Output of a DFT surrogate for possibly hypothetical materials:

[ML-r2SCAN] amorphous SiO2/HfO2 with an oxide layer of 75% Ac and 25% V (remark: a learned potential made the glass; this method failed a lab check; the HfO2 is largely crystalline): shift in threshold voltage = -0.511 V
[ML-r2SCAN] amorphous SiO2/HfO2 gate stack with 75% Zr–25% Sc oxide dipole layer (remark: a learned potential made the glass; this method failed a lab check; the HfO2 is largely crystalline): shift in threshold voltage = -0.087 V
[ML-r2SCAN] amorphous SiO2/HfO2 gate stack with 75% Ba–25% Be oxide dipole layer (remark: a learned potential made the glass; this method failed a lab check; the HfO2 is largely crystalline): shift in threshold voltage = -1.161 V
[ML-r2SCAN] a-SiO2/a-HfO2 interface with Gd–Sm oxide interlayer (cation ratio 50:50, total cation dose 3.6×10¹⁴ cm⁻²) (remark: a learned potential made the glass; this method failed a lab check; the HfO2 is largely crystalline): shift in threshold voltage = -0.475 V
[ML-r2SCAN] amorphous SiO2/HfO2 gate stack with 75% Be–25% C oxide dipole layer (remark: a learned potential made the glass; this method failed a lab check; the HfO2 is largely crystalline): shift in threshold voltage = 0.060 V
[ML-r2SCAN] amorphous SiO2/HfO2 with an oxide layer of 50% Ra and 50% W (remark: a learned potential made the glass; this method failed a lab check; the HfO2 is largely crystalline): shift in threshold voltage = -0.810 V
[ML-r2SCAN] amorphous SiO2/HfO2 gate stack with 75% Ca–25% Rb oxide dipole layer (remark: a learned potential made the glass; this method failed a lab check; the HfO2 is largely crystalline): shift in threshold voltage = -1.215 V
[ML-r2SCAN] amorphous SiO2/HfO2 with an oxide layer of 75% B and 25% Ra (remark: a learned potential made the glass; this method failed a lab check; the HfO2 is largely crystalline): shift in threshold voltage = -0.689 V
[ML-r2SCAN] amorphous SiO2/HfO2 with an oxide layer of 75% W and 25% Ge (remark: a learned potential made the glass; this method failed a lab check; the HfO2 is largely crystalline): shift in threshold voltage = -0.193 V
[ML-r2SCAN] amorphous SiO2/HfO2 gate stack with 75% Ta–25% Rb oxide dipole layer (remark: a learned potential made the glass; this method failed a lab check; the HfO2 is largely crystalline): shift in threshold voltage = -0.809 V
[ML-r2SCAN] amorphous SiO2/HfO2 gate stack with 75% Al–25% Sm oxide dipole layer (remark: a learned potential made the glass; this method failed a lab check; the HfO2 is largely crystalline): shift in threshold voltage = -0.081 V
[ML-r2SCAN] amorphous SiO2/HfO2 with an oxide layer of 75% Ti and 25% Zr (remark: a learned potential made the glass; this method failed a lab check; the HfO2 is largely crystalline): shift in threshold voltage = -0.066 V
[ML-r2SCAN] amorphous SiO2/HfO2 gate stack with 75% Sm–25% Lu oxide dipole layer (remark: a learned potential made the glass; this method failed a lab check; the HfO2 is largely crystalline): shift in threshold voltage = -0.431 V
[ML-r2SCAN] amorphous SiO2/HfO2 gate stack with 50% Gd–50% U oxide dipole layer (remark: a learned potential made the glass; this method failed a lab check; the HfO2 is largely crystalline): shift in threshold voltage = -0.226 V
[ML-r2SCAN] amorphous SiO2/HfO2 gate stack with 75% Be–25% P oxide dipole layer (remark: a learned potential made the glass; this method failed a lab check; the HfO2 is largely crystalline): shift in threshold voltage = 0.016 V
[ML-r2SCAN] amorphous SiO2/HfO2 gate stack with 75% Sm–25% Ra oxide dipole layer (remark: a learned potential made the glass; this method failed a lab check; the HfO2 is largely crystalline): shift in threshold voltage = -0.700 V
[ML-r2SCAN] amorphous SiO2/HfO2 with an oxide layer of 75% W and 25% Be (remark: a learned potential made the glass; this method failed a lab check; the HfO2 is largely crystalline): shift in threshold voltage = -0.082 V
[ML-r2SCAN] amorphous SiO2/HfO2 gate stack with 75% Cs–25% La oxide dipole layer (remark: a learned potential made the glass; this method failed a lab check; the HfO2 is largely crystalline): shift in threshold voltage = -1.866 V
[ML-r2SCAN] amorphous SiO2/HfO2 gate stack with 50% Eu–50% Yb oxide dipole layer (remark: a learned potential made the glass; this method failed a lab check; the HfO2 is largely crystalline): shift in threshold voltage = -0.343 V
[ML-r2SCAN] amorphous SiO2/HfO2 gate stack with 50% La–50% Ti oxide dipole layer (remark: a learned potential made the glass; this method failed a lab check; the HfO2 is largely crystalline): shift in threshold voltage = -0.355 V
[ML-r2SCAN] amorphous SiO2/HfO2 with an oxide layer of 75% Zr and 25% Ce (remark: a learned potential made the glass; this method failed a lab check; the HfO2 is largely crystalline): shift in threshold voltage = -0.294 V
[ML-r2SCAN] amorphous SiO2/HfO2 with an oxide layer of 50% Li and 50% La, at 10.9×10¹⁴ cations/cm² (remark: a learned potential made the glass; this method failed a lab check; the HfO2 is largely crystalline): shift in threshold voltage = -0.775 V
[ML-r2SCAN] amorphous SiO2/HfO2 gate stack with 75% Lu–25% Mo oxide dipole layer (remark: a learned potential made the glass; this method failed a lab check; the HfO2 is largely crystalline): shift in threshold voltage = -0.153 V
[ML-r2SCAN] amorphous SiO2/HfO2 gate stack with 75% W–25% Nb oxide dipole layer (remark: a learned potential made the glass; this method failed a lab check; the HfO2 is largely crystalline): shift in threshold voltage = -0.204 V